Estimates, from a fitted model

# room-temperature ML-estimated refractive index for YbH6S2NO9
value = '1.6'
# room-temperature ML-estimated refractive index for NaReSiP2O11
value = '1.6'